Machine-learning estimates, not calculations

zinc-blende gallium(III) arsenide (F-43m, no. 216), defect pair of a copper interstitial and gallium-site silicon
functional: ML-estimated hybrid DFT (HSE06)
remark: shallow levels aren't counted
transition level ε(0/2+) measured from the VBM: 0.88 eV

zinc-blende ZnS, defect pair of a fluorine interstitial and zinc-site sodium
functional: ML-estimated hybrid DFT (HSE06)
E_bind for neutral defects (energy cost of separating the pair): 1.26 eV